Estimates for ideal, clean interfaces

We ran estimated r2SCAN+rVV10 on fluorite-type PrH2(111) grown on cubic Ge(111) (remark: this method failed a lab check: work of separation) and found that its ideal work of separation (W_sep) is 2.03 J/m². When Tl(0001) on Ta-ended Ta2N(10−11) (ε-Fe2N structure) is calculated with estimated r2SCAN+rVV10 (remark: this method has passed no lab check, and failed one on pairs that react), the separation work is 2.4 J/m².